Learned estimates of DFT results:

When the orthorhombic InGaN2(110) [wurtzite (10-10)]/cubic SrZrO3(100) interface is calculated with ML-r2SCAN+rVV10 (remark: this method failed a lab check), the interface separation energy is 2.24 J/m^2.

We ran ML-r2SCAN+rVV10 on the orthorhombic Rb2PtS2(011)/cubic Si(111) interface (remark: this method failed a lab check) and found that its interface separation energy is 0.84 J/m^2.